Neither calculated nor measured, every value below is a machine-learned model's estimate of what the named method would find. Some random noise has been added.

In this work, the pairing energy for neutral defects (positive = bound) for a pair made of a boron dopant on a germanium site and a strontium dopant on a silicon site (B_Ge–Sr_Si) in zinc blende Si₀.₅Ge₀.₅ (chemically ordered alloy) at the ML-DFT-HSE06 level is 0.81 eV.
Method: ML-DFT-HSE06; property: binding energy (positive if they attract) (between neutral defects); structure: Na on Si's site next to Sb on Ge's site in zinc-blende SiGe (F-43m, an ordered alloy); value: 2.3 eV.
For the binding energy (positive if they attract) (between neutral defects) for the N_i–S_Si pair in zinc-blende Si0.5Ge0.5 (alloy with ordered site occupancy), the ML-DFT-HSE06 value is 1.3 eV.
The ML-DFT-HSE06 prediction for the pair binding energy (neutral defects, positive means attraction) of Te on Si's site next to interstitial Ag in diamond cubic Si (Fd-3m) is 0.26 eV.
Checked the ML-DFT-HSE06 binding energy (positive if they attract) (between neutral defects) for the W_{Ge}-Pd_{i} complex in diamond-cubic Ge and got 1.0 eV.
Within ML-DFT-HSE06, the pair binding energy (> 0 is attractive) for neutral pair from neutral constituents for the Cu$_{\mathrm{Ge}}$-Cl$_{\mathrm{i}}$ complex in Ge (germanium) comes to 0.9 eV.
ML-DFT-HSE06 interstitial trapping energy (energy before capture minus energy after, neutral charge states throughout) for the Sn2V cluster in diamond cubic elemental silicon after capturing interstitial fluorine: 3.0 eV.
ML-DFT-HSE06 puts the pair binding energy (neutral defects, energy released on pairing) for Zr on Ge's site next to interstitial S in diamond-cubic Ge (Fd-3m) at 1.5 eV.
In ML-DFT-HSE06, the interstitial detachment energy (cost of moving the added interstitial far from the cluster, all species neutral) associated with a complex of one vacancy and two Se on adjoining lattice sites in diamond-cubic Ge with the iron interstitial attached is 2.7 eV.
The ML-DFT-HSE06 value of the binding energy (positive if they attract) (between neutral defects) for a complex of substitutional Br on the Ge site and substitutional Li on the Ge site in zinc-blende GeSi (long-range-ordered alloy) is 3.4 eV.
When gold at an interstitial site trapped by a monovacancy with one Te substituted in its first shell in diamond cubic Si (Fd-3m, No. 227) is treated with ML-DFT-HSE06, the interstitial detachment energy (cost of moving the added interstitial far from the cluster, all species neutral) is 5.0 eV.
The interstitial detachment energy (cost of moving the added interstitial far from the cluster, all species neutral) that ML-DFT-HSE06 assigns to nickel at an interstitial site trapped by the vacancy-centred Sb4V cluster in Ge (germanium) is about 2.2 eV.
The attachment energy (one extra neutral interstitial joining a neutral cluster, positive if bound) obtained with ML-DFT-HSE06 for nitrogen at an interstitial site trapped by a vacant site bordered by three Te in substitutional positions in diamond cubic Si (Fd-3m) is about 1.4 eV.
For the binding energy for neutral defects (energy cost of separating the pair) of the (Hf_i–As_Ge) defect complex in zinc-blende Si0.5Ge0.5 (ordered alloy phase), ML-DFT-HSE06 yields 0.2 eV.
With ML-DFT-HSE06, the binding energy (positive means attraction) for neutral defects for the Na interstitial next to Ge-site Ba (Na_{i}–Ba_{Ge}) in zinc-blende SiGe (ordered arrangement of the alloy atoms) is 2.03 eV.
With the ML-DFT-HSE06 functional, the total binding energy (neutral cluster relative to all its separate neutral parts, positive if bound) for a monovacancy with two N substituted in its first shell in diamond cubic Si works out to 4.8 eV.
According to ML-DFT-HSE06, the interstitial trapping energy for ruthenium at an interstitial site bound to a cluster of two Se substituted next to a vacancy in diamond-cubic Ge (Fd-3m) (remark: all defects neutral) equals 2.2 eV.
Result for diamond cubic Si (Fd-3m) containing hydrogen at an interstitial site attached to a vacant site bordered by four P in substitutional positions, ML-DFT-HSE06 level, interstitial binding energy (relative to the existing neutral cluster and a distant neutral interstitial, positive if bound): about 2.1 eV.
